Output of a DFT surrogate (not simulated directly):

ML-r²SCAN run on Pd (Fm-3m), tin dissolved at low concentration finished: heat of solution from its element = -2.04 eV